Predictions of a model fitted to DFT for possibly hypothetical materials (not simulated directly).

With ML-DFT-r2SCAN, we obtain for the (001) surface of Mo2N4Zr (Pbcn) an ionization potential (IP) of 3.93 eV.
With ML-r²SCAN+rVV10, we obtain for a W (110) coating on SrMoO4 (001) (remark: this method failed a lab check) a W_sep of 1.58 J/m2.
Calculations on substitutional Se on the As site (SeAs) in GaAsO4 (gallium arsenate) (P3121) with ML-DD-RSH-CAM (remark: further charges may be stable) yield an ε(0/−1) − Ev of 6.54 eV.
Calculations on Pm-3m ZrRh3(110) on Cmcm TiSi2(001), fit 2 with ML-r²SCAN+rVV10 (remark: this method failed a lab check) yield a W_sep of 4.94 J/m2.
With ML-r²SCANh, we obtain for In5Al5Sb8As2 (P2) (remark: without LO-TO splitting) a highest-frequency Γ mode without LO–TO splitting of 339 1/cm.
With ML-r²SCAN+rVV10 with HSE06 band edges, we obtain for a Re (0001) coating on KCl (001) an electron injection barrier of 2.78 eV.
With ML-DFT-r2SCAN, we obtain for LiPd6Zr (Fm-3m) an ωp of 4.49 eV.
With ML-DFT-PBEsol, we obtain for O8SnZr3 (P-43m) a formation enthalpy of -3.04 eV per atom.
With ML-r²SCAN with HSE06 band edges, we obtain for NbRh on diamond(001) (remark: this method failed a lab check) an electron injection barrier of 4.08 eV.
Calculations on a-Si-Y-Ca-O-N (cation ratio Si:Y:Ca = 80:17:3, N/(N+O) = 0.58) with ML-DFT-r2SCAN (remark: a learned potential made the glass) yield a static relative permittivity of 9.6.
With ML-DFT-PBEsol, we obtain for the (111) surface of BaPt4Tb (F-43m) a surface formation energy of 1.19 J/m2.
With ML-r²SCAN with HSE06 band edges, we obtain for LaRh3 on Ga2AsSb(001) (remark: this method failed a lab check) an electron injection barrier of 0.00 eV.
Calculations on a-Hf0.6P0.4O1.6N0.4/GaN with ML-r²SCAN with hybrid band edges (remark: a learned potential made the glass; this method failed a lab check) yield a conduction-edge offset (Hf0.6P0.4O1.6N0.4 minus GaN) of 2.50 eV.
With ML-DFT-r2SCAN, we obtain for Y4Pt2Al5 (P2/m) a predicted band gap of 0.00 eV.
Calculations on substitutional F on the S site (FS) in Li3BS3 (lithium orthothioborate) (Pnma) (Δμ at the growth limit of lowest defect ΔHf) with ML-r²SCAN with HSE06 band edges (remark: further charges may be stable) yield a ΔHf (EF = E_VBM + Eg/2) of 1.69 eV.
With ML-DFT-r2SCAN, we obtain for HfOsGe (P-62m) a predicted band gap of 0.00 eV.
With ML-r²SCAN+rVV10, we obtain for monolayer InSe on Cu(111) an unrelaxed W_sep of 0.76 J/m2.
Calculations on the ZnAl2Te4 (100)/Ba2PdF6 (100) interface with ML-r²SCAN+rVV10 (remark: this method failed a lab check) yield a W_sep of 0.39 J/m2.
With ML-r²SCAN+rVV10, we obtain for the TbAs (100)/Y2Ge2O7 (001) interface (remark: this method failed a lab check) a W_sep of 1.07 J/m2.
Calculations on Cd2NY6 (C2/m) with ML-r²SCAN, from the Fermi surface yield an average plasma frequency ωp of 1.89 eV.
With ML-r²SCAN+U, we obtain for the (511) surface of CrF18K4Na2V3 (Fm-3m) a surface formation energy of 0.50 J/m2.
With an ML model of a dielectric-dependent hybrid + spin-orbit coupling, we obtain for Na0.5Ag0.5NbO3/SrSn0.25Ti0.75O3 on KTaO3(001) (remark: this method failed a lab check) a VBM of Na0.5Ag0.5NbO3 relative to SrSn0.25Ti0.75O3 of 0.58 eV.
Calculations on Ag3Sb deposited on AlGaN2 (10-10) with ML-r²SCAN with HSE06 band edges (remark: this method failed a lab check) yield an electron injection barrier of 2.09 eV.
Calculations on La10O17Zn2 (R-3m) with ML-r²SCAN+rVV10 yield a formation enthalpy of -3.41 eV per atom.